Surrogate-model predictions for possibly hypothetical materials (not simulated directly)

As2SSe2 [R3m], (10-17) surface by ML-r2SCAN+rVV10 -> E_surf 0.30 J m-2